ML-r2SCAN+rVV10 with HSE06 band edges predicts that monolayer Sb2Te3 on Y(0001) (remark: this method failed a lab check) has an electron injection barrier of -0.13 eV.

ML-r2SCAN gives Ba1 I3 Rb1 [R3̄, No. 148] an electronic dielectric constant of 2.90.

ML-r2SCAN gives Al1 C2 Tc1 [P6₃/mmc, No. 194] a plasma frequency ωp of 2.05 eV.

ML-r2SCAN with HSE06 band edges gives LuSi on InAlAs₂ (110) (remark: this method failed a lab check) an electron injection barrier of 0.36 eV.

ML-r2SCAN+rVV10 predicts that AgAl5S8 [P-4] has an estimated energy band gap of 2.52 eV.

ML-r2SCAN gives La3Sn7 on AlSb(001) a specific interfacial energy of -0.02 J m-2.

ML-r2SCAN+rVV10 gives Cu1 S4 Sc6 [Cmcm, No. 63] an estimated energy band gap of 0.00 eV.

ML-r2SCAN predicts that TiGa3 on diamond(110) has a specific interfacial energy of 3.47 J m-2.

ML-r2SCAN predicts that Fe3 Ga2 Nb2 Zn1 [P4̄m2, No. 115] has a plasma frequency ωp of 2.45 eV.

ML-r2SCAN+rVV10 gives the Au (001)/ScPO₄ (100) (zircon type) interface (remark: this method failed a lab check) a work of separation W_sep of 0.55 J m-2.

ML-DD-RSH-CAM gives Ni(In) in As3 Ga2 In1 [Cc, No. 9] (remark: further charges may be stable) an acceptor ionization energy (0/-1) of 0.17 eV.

ML-r2SCAN predicts that ErAu on GaN (101̄0) has a specific interfacial energy of -0.27 J m-2.